Machine-learning estimates, not calculations

cubic yttrium oxide in No. 206, calcium-nickel pair (CaY–NiY)
functional: estimated HSE06
remark: shallow levels aren't counted
(2-/3-) thermodynamic transition level above the valence band edge: 4.8 eV

3C-silicon carbide in No. 216, vacancy-copper pair (v_C–Cuᵢ)
functional: estimated HSE06
remark: shallow levels aren't counted
(3+/2+) thermodynamic transition level above the valence band edge: 0.77 eV

θ-Al2O3 in C2/m, P on Al's site next to Sb on Al's site
functional: ML-predicted HSE06
remark: shallow levels aren't counted
(0/2-) thermodynamic transition level above the valence band edge: 5.67 eV

monoclinic gallium oxide, arsenic-potassium pair (AsO–KGa)
functional: ML-predicted HSE06
remark: shallow levels aren't counted
(4+/3+) thermodynamic transition level above the valence band edge: 1.31 eV

ordered Hf₀.₅Zr₀.₅O₂ in No. 7, aluminum-sulfur pair (AlZr–SO), an ordered alloy
functional: surrogate HSE06
remark: shallow levels aren't counted
(7+/5+) thermodynamic transition level above the valence band edge: 0.83 eV

wurtzite AlN in P63mc, Li on Al's site next to interstitial Fe
functional: ML-HSE06
remark: shallow levels aren't counted
(-/2-) thermodynamic transition level above the valence band edge: 4.86 eV

rhombohedral perovskite lanthanum aluminate, yttrium-manganese pair (Y_La–Mnᵢ)
functional: estimated HSE06
remark: shallow levels aren't counted
(3+/2+) thermodynamic transition level above the valence band edge: 1.82 eV

wurtzite gallium nitride, hafnium-nitrogen pair (Hf_Ga–Nᵢ)
functional: ML-HSE06
remark: shallow levels aren't counted
(+/0) thermodynamic transition level above the valence band edge: 1.7 eV

diamond-cubic germanium in No. 227, indium-zinc pair (InGe–ZnGe)
functional: estimated HSE06
remark: shallow levels aren't counted
(-/2-) thermodynamic transition level above the valence band edge: 0.33 eV

α-quartz silica in No. 154, complex formed by a silicon-on-oxygen antisite defect and an interstitial vanadium atom
functional: surrogate HSE06
remark: shallow levels aren't counted
(2+/+) thermodynamic transition level above the valence band edge: 2.25 eV

2H-tungsten diselenide, carbon-fluorine pair (CSe–FSe)
functional: ML-predicted HSE06
remark: shallow levels aren't counted
(0/-) thermodynamic transition level above the valence band edge: 0.57 eV

wurtzite zinc oxide, sulfur-titanium pair (SO–TiZn)
functional: surrogate HSE06
remark: shallow levels aren't counted
(2+/+) thermodynamic transition level above the valence band edge: 2.19 eV